Surrogate-model predictions

compound  theory  remark  work of separation [J m⁻²]
Co2Si(100)/Dy(0001) stack  surrogate r²SCAN+rVV10  -  4.08
Tm(10-10)/CsBr(110) stack  surrogate r²SCAN+rVV10  this method failed a lab check: work of separation  0.54
P6/mmm YSi2(10-11) on P63/mmc InSe(0001)  surrogate r²SCAN+rVV10  this method failed a lab check: work of separation  0.33
Ru(10-11)/Bi2O2Se(112) stack  surrogate r²SCAN+rVV10  this method failed a lab check: work of separation  2.13
TmTl(111)/hexagonal CdSe(0001)A stack  surrogate r²SCAN+rVV10  this method failed a lab check: work of separation  1.78
F-43m InP(110) on R-3m KErS2(10-14)  surrogate r²SCAN+rVV10  -  0.61
LaMg(100)/NbRh3(111) stack  surrogate r²SCAN+rVV10  -  3.3
Fm-3m YP(100) on C2/m TiO(201)  surrogate r²SCAN+rVV10  -  1.59
Fm-3m TiC(100) on I-42m V3S(100)  surrogate r²SCAN+rVV10  -  2.98
Ca(111) coating on ZrC(110) (rock salt structure)  surrogate r²SCAN+rVV10  this method has passed no lab check, and failed one on pairs that react  2.68
Pt(111) coating on TiSi2(111) (C54 structure)  surrogate r²SCAN+rVV10  this method has passed no lab check, and failed one on pairs that react  4.09
Pm-3m TbMg(111) on P4/mmm MnIr(112)  surrogate r²SCAN+rVV10  -  3.36